# Estimates from a network trained on simulations for possibly hypothetical materials (not simulated directly)

We ran ML-r2SCAN+rVV10 on the dilute limit of Ru doping in P [Cmce, no. 64] and found that its enthalpy of solution from the pure element is 0.6 eV.